According to ML-r²SCAN, cubic Pd2Y2O7 (space group Fd-3m, no. 227) (T = 300 K) has an anharmonic phonon line width in % of frequency (heat-capacity-weighted average) of 1.31.
At the ML-r²SCAN+U and HSE06 level, BiCr2(SO4)2 (space group P-1) shows a lattice contribution to the static dielectric constant of 9.1.